Values estimated by a neural network for possibly hypothetical materials (not first-principles results)

Within ML-r²SCAN+rVV10 with HSE06 band edges, titanium(0001)/Zr-terminated calcium zirconate (010) is found to have an n-type Schottky barrier of 1.28 eV. Within ML-r²SCAN+rVV10 with HSE06 band edges, tin(100)/lanthanum gallate (120) is found to have an n-type Schottky barrier of 2.04 eV. iridium(001)/lanthanum aluminate (10−14) was studied in ML-r²SCAN+rVV10 with HSE06 band edges, where its n-type Schottky barrier equals 2.16 eV. nickel(111)/β-gallia-structured gallium oxide (010) was studied in ML-r²SCAN+rVV10 with HSE06 band edges, where its n-type Schottky barrier equals 1.23 eV. Within ML-r²SCAN+rVV10 with HSE06 band edges, Au(001) on LaScO3(010) (orthorhombic perovskite structure) is found to have an n-type Schottky barrier of 3.88 eV. silver(001)/corundum-structured gallium oxide (11−20) was studied in ML-r²SCAN+rVV10 with HSE06 band edges, where its n-type Schottky barrier equals 0.55 eV. rhodium(001)/lithium oxide (110) was studied in ML-r²SCAN+rVV10 with HSE06 band edges, where its n-type Schottky barrier equals 3.74 eV. Cu3Au(111) on C(001) (diamond structure) was studied in ML-r²SCAN+rVV10 with HSE06 band edges, where its n-type Schottky barrier equals 4.45 eV.